ML-r2SCAN+rVV10 shifted to the HSE06 gap predicts that Rb3PO3Se [R3c] has a refractive index at 589 nm of 1.73.
ML-r2SCAN shifted to the HSE06 gap predicts that monoclinic cesium barium niobium oxide (Cs2BaNb2O7) [C2/m] has a refractive index at 589 nm of 2.06.
ML-r2SCAN shifted to the HSE06 gap predicts that monoclinic Ta2Ti3N6O2 [Pm] has a refractive index at 589 nm of 3.57.
ML-r2SCAN shifted to the HSE06 gap with spin–orbit coupling gives orthorhombic strontium bismuth neodymium sulfide (Sr2BiNdS5) [Cmc2_1] a refractive index at 589 nm of 3.09.